Estimates for ideal, clean interfaces

Im-3m Fe(111) on Pnma SrGd2O4(100) by ML-r²SCAN+rVV10 (remark: this method failed a lab check: work of separation) => work of separation 1.04 J/m^2
Na(110)/ZnSnAs2(110) by ML-r²SCAN+rVV10 (remark: this method failed a lab check: work of separation) => work of separation 1.31 J/m^2
Ca(001) on MoN(0001) by ML-r²SCAN+rVV10 (remark: this method has passed no lab check, and failed one on pairs that react) => work of separation 3.02 J/m^2
In2Ge2O7(010)/cubic HfO2(111) by ML-r²SCAN+rVV10 => work of separation 1.27 J/m^2
ScVO4(101)/SrHfO3(001) by ML-r²SCAN+rVV10 => work of separation 1.63 J/m^2
YCu5(10-10)/Sr2Ge(010) by ML-r²SCAN+rVV10 (remark: this method failed a lab check: work of separation) => work of separation 1.84 J/m^2
RuSe2(100)/BaHCl(101) by ML-r²SCAN+rVV10 => work of separation 1.04 J/m^2
CdP2(100)/SiC(110) [F-43m] by ML-r²SCAN+rVV10 => work of separation 1.29 J/m^2
hexagonal C(0001)/Sr2Ge(001) by ML-r²SCAN+rVV10 (remark: this method failed a lab check: work of separation) => work of separation 0.63 J/m^2
P4/mmm TiAl(001) on C2/m Pt3Si(110) by ML-r²SCAN+rVV10 => work of separation 5.24 J/m^2
CaGa4O7(100)/MgF2(101) by ML-r²SCAN+rVV10 => work of separation 1.44 J/m^2
hexagonal GaN(0001)B/Li2O(111) by ML-r²SCAN+rVV10 => work of separation 1.9 J/m^2
Li(110)/TiC(100) by ML-r²SCAN+rVV10 => work of separation 1.82 J/m^2
Ni3Sn4(001)/InTe(100) by ML-r²SCAN+rVV10 => work of separation 1.03 J/m^2
Ti2InN(0001)/Pd3B(010) by ML-r²SCAN+rVV10 => work of separation 4.41 J/m^2
P63/mmc Ti3AlC2(0001) on Fm-3m NaCl(100) by ML-r²SCAN+rVV10 (remark: this method failed a lab check: work of separation) => work of separation 0.59 J/m^2
Zr2Se(110)/cubic C(110) by ML-r²SCAN+rVV10 (remark: this method failed a lab check: work of separation) => work of separation 3.99 J/m^2
P-3m1 HfSe2(0001) on Cmcm Ca3VN3(010) by ML-r²SCAN+rVV10 => work of separation 0.78 J/m^2
MoP(10-10)/Nb3Sn(110) by ML-r²SCAN+rVV10 => work of separation 4.07 J/m^2
P63/mmc Os(0001) on I4/mcm W5Si3(100) by ML-r²SCAN+rVV10 => work of separation 3.55 J/m^2
Co2FeGa(100)/ZrPtGe(100) by ML-r²SCAN+rVV10 => work of separation 4.24 J/m^2
YZn(110)/Zr2Se(100) by ML-r²SCAN+rVV10 => work of separation 1.88 J/m^2
AlGaAs2(001) [zincblende (100)]/Si(100) by ML-r²SCAN+rVV10 => work of separation 1.57 J/m^2
CuMnAs(001)/SrMg2N2(0001) by ML-r²SCAN+rVV10 (remark: this method failed a lab check: work of separation) => work of separation 1.56 J/m^2
Ta2Ni(211)/Rh2P(111) by ML-r²SCAN+rVV10 => work of separation 4.61 J/m^2
LuPO4(110)/Rb2HgO2(001) by ML-r²SCAN+rVV10 => work of separation 0.28 J/m^2
P63/mmc Mo2GaC(10-10) on P42/mnm MgF2(110) by ML-r²SCAN+rVV10 (remark: this method failed a lab check: work of separation) => work of separation 0.54 J/m^2
BaSnO3(110)/NbFeSb(110) by ML-r²SCAN+rVV10 => work of separation 2.48 J/m^2
Cmcm CrB(111) on I4/mmm WSi2(001) by ML-r²SCAN+rVV10 => work of separation 3.63 J/m^2
Ta2B(101)/BaAg2(011) by ML-r²SCAN+rVV10 => work of separation 1.96 J/m^2
ScAs(100)/Mo2N(001) by ML-r²SCAN+rVV10 => work of separation 2.03 J/m^2
TlSe(211)/MgO(100) by ML-r²SCAN+rVV10 => work of separation 0.46 J/m^2